Values estimated by a neural network for known or invented materials

Q: What does ML-r²SCAN give for crystalline V3Ru deposited on a-HfO2, with 2 O/nm² at the interface (remark: a learned potential made the glass)?
A: The unrelaxed work of separation is 3.35 J/m².

Task: estimate the ML-r²SCAN result for a dilute Bi impurity in Pt.
Answer: heat of solution from its element 0.38 eV

Task: estimate the ML-r²SCAN result for AgCd2AlS4 [I-4] (temperature: 300).
Answer: mean lattice thermal conductivity with one isotope of each element at 300 K by the Boltzmann equation in r2SCAN 1.87 W/(m K)

Task: estimate the ML-r2SCAN+rVV10 with HSE06 band edges result for the NbRh3(100) (Pm-3m)/AgInO2(01-12) (R-3m) interface (remark: this method failed a lab check).
Answer: electron barrier -0.13 eV